Estimates from a network trained on simulations for known or invented materials (not simulated directly):

We ran ML-RPBE on the (001) surface plane of HfYSb (P4/nmm) and found that its adsorption energy of Cl by RPBE is -2.42 eV.